Properties predicted by machine learning for real and hypothetical materials (not first-principles results):

ML-r²SCAN run on CaCu9Y2 in R-3m finished: width of hyperbolic range = 0.000 eV